These calculated values have been blurred a little, so none is exact

monoclinic HfO₂ in P2₁/c, pair made of a C-for-O substitution and a Zr-for-Hf substitution by approximate HSE06 → transition level above valence band (+1/-2) 3.13 eV